Estimated by a model fitted to DFT

With ML-r²SCAN+rVV10, we obtain for Mn$_{2}$Au(001) on a ZnTe(100) substrate (remark: this method failed a lab check: work of separation) a work per unit area to separate the interface into two free surfaces of 1.41 J/m^2.

With ML-r²SCAN+rVV10, we obtain for I4/mcm CsN3(110) on P4/nmm AgLaOS(102) a work per unit area to separate the interface into two free surfaces of 0.23 J/m^2.

With ML-r²SCAN+rVV10, we obtain for Mo$_{3}$Ga(110) on a Pt(110) substrate a work per unit area to separate the interface into two free surfaces of 6.26 J/m^2.

Calculations on SnO$_{2}$(110) on a Si$_{2}$CN$_{4}$(100) substrate with ML-r²SCAN+rVV10 yield a work per unit area to separate the interface into two free surfaces of 1.42 J/m^2.

Calculations on Pm-3m MgPd(110) on C2 Ni5Ge3(100) with ML-r²SCAN+rVV10 yield a work per unit area to separate the interface into two free surfaces of 2.75 J/m^2.

With ML-r²SCAN+rVV10, we obtain for VB(010) on a CaMg$_{2}$As$_{2}$(0001) substrate (remark: this method failed a lab check: work of separation) a work per unit area to separate the interface into two free surfaces of 1.75 J/m^2.

With ML-r²SCAN+rVV10, we obtain for YCu$_{5}$(10$\bar{1}$0) on an InF$_{3}$(10$\bar{1}$4) substrate (remark: this method failed a lab check: work of separation) a work per unit area to separate the interface into two free surfaces of 3.53 J/m^2.

Calculations on MoN(11$\bar{2}$0) on a SnSb$_{2}$Te$_{4}$(0001) substrate with ML-r²SCAN+rVV10 (remark: this method failed a lab check: work of separation) yield a work per unit area to separate the interface into two free surfaces of 1.35 J/m^2.

With ML-r²SCAN+rVV10, we obtain for NdSe(100) on a cubic CdS(110) substrate (remark: this method failed a lab check: work of separation) a work per unit area to separate the interface into two free surfaces of 0.95 J/m^2.

Calculations on P63/mmc Ru(10-10) on Pm-3m NbIr3(100) with ML-r²SCAN+rVV10 yield a work per unit area to separate the interface into two free surfaces of 6.16 J/m^2.

With ML-r²SCAN+rVV10, we obtain for Mg(10$\bar{1}$0) on an In(101) substrate a work per unit area to separate the interface into two free surfaces of 1.19 J/m^2.

Calculations on FeAl$_{6}$(100) on a NaI(110) substrate with ML-r²SCAN+rVV10 (remark: this method failed a lab check: work of separation) yield a work per unit area to separate the interface into two free surfaces of 0.47 J/m^2.

Calculations on NbSi$_{2}$(10$\bar{1}$0) on a Co$_{2}$FeAl(110) substrate with ML-r²SCAN+rVV10 yield a work per unit area to separate the interface into two free surfaces of 3.64 J/m^2.

With ML-r²SCAN+rVV10, we obtain for ThNi$_{2}$(10$\bar{1}$1) on a GeF$_{2}$(100) substrate (remark: this method failed a lab check: work of separation) a work per unit area to separate the interface into two free surfaces of 2.85 J/m^2.

Calculations on I4/mmm NbGa3(101) on Pm-3m ZrIr3(111) with ML-r²SCAN+rVV10 yield a work per unit area to separate the interface into two free surfaces of 4.18 J/m^2.

Calculations on Na$_{2}$S(110) on a RuSi(110) substrate with ML-r²SCAN+rVV10 yield a work per unit area to separate the interface into two free surfaces of 1.21 J/m^2.

With ML-r²SCAN+rVV10, we obtain for RuAl(100) on a MgF$_{2}$(110) substrate (remark: this method failed a lab check: work of separation) a work per unit area to separate the interface into two free surfaces of 0.83 J/m^2.

With ML-r²SCAN+rVV10, we obtain for HfMo$_{2}$(110) on a Gd$_{3}$NbO$_{7}$(100) substrate (remark: this method failed a lab check: work of separation) a work per unit area to separate the interface into two free surfaces of 2.9 J/m^2.

Calculations on Fm-3m TbTe(100) on P213 FeSi(100) with ML-r²SCAN+rVV10 (remark: this method failed a lab check: work of separation) yield a work per unit area to separate the interface into two free surfaces of 2.32 J/m^2.

With ML-r²SCAN+rVV10, we obtain for Ta(100) on a NaI(110) substrate (remark: this method failed a lab check: work of separation) a work per unit area to separate the interface into two free surfaces of 0.66 J/m^2.

Calculations on AgMg(110) on SiO$_{2}$(0001) (quartz structure) with ML-r²SCAN+rVV10 (remark: this method failed a lab check: a work of adhesion's change between two substrates) yield a reversible work per unit area to separate the interface into two free surfaces of 0.28 J/m^2.

With ML-r²SCAN+rVV10, we obtain for Fm-3m ThN(100) on C2/c BiVO4(010) (remark: this method failed a lab check: work of separation) a work per unit area to separate the interface into two free surfaces of 2.47 J/m^2.

With ML-r²SCAN+rVV10, we obtain for NiAs(10$\bar{1}$0) on a TaNi$_{3}$(100) substrate a work per unit area to separate the interface into two free surfaces of 3.15 J/m^2.

Calculations on P4/mmm MnIr(112) on I4/mmm Ba4Sb2O(101) with ML-r²SCAN+rVV10 (remark: this method failed a lab check: work of separation) yield a work per unit area to separate the interface into two free surfaces of 1.66 J/m^2.